# ML estimates (not first-principles results)

ML-r2SCAN with HSE06 band edges run on Ti₃AlC₂/3C-SiC(001) interface (remark: this method failed a lab check) finished: n-type Schottky barrier = 0.22 eV
ML-r2SCAN with HSE06 band edges run on CuTe/CdSe(0001̄) interface (remark: this method failed a lab check) finished: n-type Schottky barrier = 0.45 eV
ML-r2SCAN with HSE06 band edges run on RhSn2 on H-terminated diamond(111) (remark: this method failed a lab check) finished: n-type Schottky barrier = 4.82 eV
ML-r2SCAN with HSE06 band edges run on TiC/3C-SiC(001) interface (remark: this method failed a lab check) finished: n-type Schottky barrier = 0.01 eV
ML-r2SCAN with HSE06 band edges run on HfNi₂Si₂/AlN(0001) interface (remark: this method failed a lab check) finished: n-type Schottky barrier = 2.41 eV
ML-r2SCAN with HSE06 band edges run on AuCu₃/4H-SiC(0001̄) interface (remark: this method failed a lab check) finished: n-type Schottky barrier = 1.39 eV
ML-r2SCAN with HSE06 band edges run on Ti2N on GaP(001) (remark: this method failed a lab check) finished: n-type Schottky barrier = 1.14 eV
ML-r2SCAN with HSE06 band edges run on Zr₃In/β-Ga₂O₃(2̄01) interface (remark: this method failed a lab check) finished: n-type Schottky barrier = -0.30 eV
ML-r2SCAN with HSE06 band edges run on Ir2Si on CdZnTe2(110) (remark: this method failed a lab check) finished: n-type Schottky barrier = 0.59 eV
ML-r2SCAN with HSE06 band edges run on TaPt2 on H-terminated diamond(111) (remark: this method failed a lab check) finished: n-type Schottky barrier = 4.73 eV
ML-r2SCAN with HSE06 band edges run on CoIn₂/SiGe(001) interface (remark: this method failed a lab check) finished: n-type Schottky barrier = 0.73 eV
ML-r2SCAN with HSE06 band edges run on Re/ZnO(101̄0) interface (remark: this method failed a lab check) finished: n-type Schottky barrier = -0.04 eV
ML-r2SCAN with HSE06 band edges run on FeNi/Ge(111) interface (remark: this method failed a lab check) finished: n-type Schottky barrier = 0.59 eV
ML-r2SCAN with HSE06 band edges run on CoAs/Si(001) interface (remark: this method failed a lab check) finished: n-type Schottky barrier = 0.54 eV
ML-r2SCAN with HSE06 band edges run on Ni₃B/N-terminated diamond(001) interface (remark: this method failed a lab check) finished: n-type Schottky barrier = 3.18 eV
ML-r2SCAN with HSE06 band edges run on YPd₃/ZnO(0001) interface (remark: this method failed a lab check) finished: n-type Schottky barrier = -0.46 eV
ML-r2SCAN with HSE06 band edges run on HfGe on AlP(110) (remark: this method failed a lab check) finished: n-type Schottky barrier = 0.53 eV
ML-r2SCAN with HSE06 band edges run on CrSi/Ge(001) interface (remark: this method failed a lab check) finished: n-type Schottky barrier = 0.58 eV
ML-r2SCAN with HSE06 band edges run on OsO₂/c-BN(110) interface (remark: this method failed a lab check) finished: n-type Schottky barrier = 4.36 eV
ML-r2SCAN with HSE06 band edges run on YGa₂/Si(001) interface (remark: this method failed a lab check) finished: n-type Schottky barrier = 0.19 eV
ML-r2SCAN with HSE06 band edges run on Fe₃Ge/AlN(0001) interface (remark: this method failed a lab check) finished: n-type Schottky barrier = 2.39 eV
ML-r2SCAN with HSE06 band edges run on CuSe₂/SiGe(001) interface (remark: this method failed a lab check) finished: n-type Schottky barrier = 0.48 eV
ML-r2SCAN with HSE06 band edges run on LaPd₃/Si(001) interface, with Sc segregated at the interface (remark: this method failed a lab check) finished: n-type Schottky barrier = 0.42 eV
ML-r2SCAN with HSE06 band edges run on BaGe/In₂AsP(110) interface (remark: this method failed a lab check) finished: n-type Schottky barrier = -0.18 eV
ML-r2SCAN with HSE06 band edges run on Ta₂Ni/Ga₂AsSb(110) interface (remark: this method failed a lab check) finished: n-type Schottky barrier = 0.11 eV
ML-r2SCAN with HSE06 band edges run on WNi₄/Cd₂SeTe(001) interface (remark: this method failed a lab check) finished: n-type Schottky barrier = 0.16 eV
ML-r2SCAN with HSE06 band edges run on NbO on N-terminated diamond(110) (remark: this method failed a lab check) finished: n-type Schottky barrier = 2.94 eV
ML-r2SCAN with HSE06 band edges run on ZrNi2Si2 on Si(110), with segregated Mo (remark: this method failed a lab check) finished: n-type Schottky barrier = 0.47 eV
ML-r2SCAN with HSE06 band edges run on NiSb₂/GaAs(001) interface (remark: this method failed a lab check) finished: n-type Schottky barrier = 0.79 eV
ML-r2SCAN with HSE06 band edges run on Nb₃Ga/InP(001) interface (remark: this method failed a lab check) finished: n-type Schottky barrier = 0.35 eV
ML-r2SCAN with HSE06 band edges run on ZrCu₅/O-terminated diamond(001) interface (remark: this method failed a lab check) finished: n-type Schottky barrier = 3.58 eV
ML-r2SCAN with HSE06 band edges run on YSe on c-BN(001) (remark: this method failed a lab check) finished: n-type Schottky barrier = 3.30 eV